Estimates from a network trained on simulations for possibly hypothetical materials (not first-principles results).

crystal; symmetry; method; result
SrCa4Ni9B2Pd; No. 107; ML-DFT-r2SCAN; transverse sound velocity 2.72 km/s
La3YAl4Co18Ir6; No. 123; ML-DFT-r2SCAN; imaginary part of the interband dielectric function at 0.5 eV 72